Values estimated by a neural network for possibly hypothetical materials

orthorhombic KBe4AlAsP3 (Imm2, orthorhombic) was studied in ML-r2SCAN+rVV10, where its effective mass of electrons equals 0.4 m0. orthorhombic Sr5Al2P6 (Pbam, orthorhombic) (for T = 300 K) was studied in ML-r2SCAN meta-GGA, where its isotopically pure κph equals 4 W m⁻¹ K⁻¹. Within an ML model of a learned potential, amorphous Se40Ge36As13Si11 is found to have a ρ of 4.3 g/cm^3. cubic PtSi64 (P-43m, cubic) was studied in ML-r2SCAN meta-GGA (remark: without LO-TO splitting), where its highest Γ-point phonon frequency equals 511 cm-1. Within ML-HSE06 hybrid DFT, substitutional Al on the Zn site in cubic ZnS (F-43m, cubic) (remark: further charges may be stable) is found to have a charge-state transition level (+/0) referenced to the VBM of 3.4 eV. Interstitial H in TiO2 (P21/c) was studied in ML-HSE06 hybrid DFT (remark: further charges may be stable), where its charge-state transition level (+/0) referenced to the VBM equals 3.3 eV. The (010) surface of GeClF (Pna21) was studied in ML-r2SCAN meta-GGA, where its ionization potential equals 7.2 eV. Within ML-HSE06 + spin-orbit coupling, the AlSb/GeSn (Sn fraction 0.125) heterojunction grown on AlSb(001) (remark: this method failed a lab check) is found to have an electron barrier from AlSb into Ge0.875Sn0.125 of -1.3 eV. Within ML-r2SCAN+rVV10, monoclinic C4H14MgN2O10P2 (P2_1, monoclinic) is found to have an E_f of -1.1 eV per atom. Within ML-r2SCAN+U and HSE06, Bi2MoO6 (P42/mnm) is found to have a total (electronic + ionic) dielectric constant of 112. Within ML-DFT (PBEsol), tetragonal LiTi2Mg2 (P4/mbm, tetragonal) is found to have a bulk elastic modulus of 53 GPa. LiSnSiO3(OH) (P21) was studied in ML-HSE06 hybrid DFT, where its estimated electronic band gap equals 4.5 eV. Within ML-r2SCAN+D3, amorphous Se54Sb25As21 (remark: a learned potential made the glass) is found to have a formation energy E_f of -0.1 eV per atom. monoclinic EuInSn2O7 (C2, monoclinic) was studied in ML-r2SCAN meta-GGA, where its estimated electronic band gap equals 0.5 eV. Within ML-HSE06 hybrid DFT, Ca2HfVO6 (C2/m) is found to have a clamped-ion dielectric permittivity ε(∞) of 4.5. Within ML-r2SCAN meta-GGA, the antimony–tellurium anti-site defect pair in cubic Sb3Te (Pm-3n, cubic) (charge: 0) is found to have an antisite pair formation energy (nearby sites) of 0.1 eV. orthorhombic CaLaAlO4 (P2_12_12_1, orthorhombic) was studied in ML-r2SCAN meta-GGA, where its high-frequency dielectric constant ε∞ (r2SCAN) equals 3.7. Within an ML model of a dielectric-dependent hybrid + spin-orbit coupling, BiAl0.5Sc0.5O3/KTaO3 on PrScO3(001) (remark: this method failed a lab check) is found to have a hole barrier from BiAl0.5Sc0.5O3 into KTaO3 of 0.5 eV. Within ML-r2SCAN+rVV10, orthorhombic Bi2Cu2O5 (Pna2_1, orthorhombic) is found to have a bulk elastic modulus of 67 GPa. Ga(010)/Sr-terminated SrVO3(001) (cubic perovskite type) was studied in ML-r2SCAN+rVV10 (remark: this method failed a lab check), where its work of separation (WoS) equals 0.9 J m-2. cubic CaSnB2S6 (F-43m, cubic) was studied in ML-r2SCAN meta-GGA, where its effective mass of electrons equals 0.4 m0. Within ML-HSE06 + spin-orbit coupling, the CdS/AlPSb (Sb fraction 0.5625) heterojunction grown on InP(001) (remark: this method failed a lab check) is found to have an electron barrier from CdS into AlP0.4375Sb0.5625 of 0.8 eV. Within ML-HSE06 hybrid DFT, Cl on Se's site in ZnSe (P63mc) (remark: further charges may be stable) is found to have a charge-state transition level (+/0) referenced to the VBM of 2.4 eV. the tetragonal Na4RuGe(100) surface (P4/nmm, tetragonal) was studied in ML-r2SCAN meta-GGA, where its ΔE_H* (r2SCAN) equals -0.3 eV. tetragonal Ba2CdN2 (P4_12_12, tetragonal) (for T = 300 K) was studied in ML-r2SCAN+rVV10, where its isotopically pure κph equals 1.8 W m⁻¹ K⁻¹. monolayer GaSe on Mo(111) was studied in ML-r2SCAN+rVV10, where its unrelaxed work of separation W_sep equals 2.4 J m-2. Within ML-r2SCAN+U, monoclinic Zn8Fe2O5(PO4)4 (C2, monoclinic) is found to have an effective mass of electrons of 28 m0. Within ML-r2SCAN meta-GGA, BaSr2Bi6Au3 (Cmcm) (remark: without LO-TO splitting) is found to have a highest Γ-point phonon frequency of 140 cm-1. the X2-type Dy2SiO5(20-1) surface was studied in ML-r2SCAN+rVV10 (remark: 4f levels left out), where its ionization potential equals 6.6 eV. Within ML-r2SCAN meta-GGA, the hexagonal KSrBO3(10-10) surface (P6_3/mmc, hexagonal) is found to have an ionization potential of 3.5 eV. The (103) surface of KMg4P3 (P4/mmm) was studied in ML-r2SCAN meta-GGA, where its surface energy equals 0.6 J m-2. a cubic LaSe(100)/cubic Cu3Au(110) stack, fit 2 was studied in ML-r2SCAN+rVV10 (remark: this method failed a lab check), where its work of interfacial separation equals 1.9 J m-2.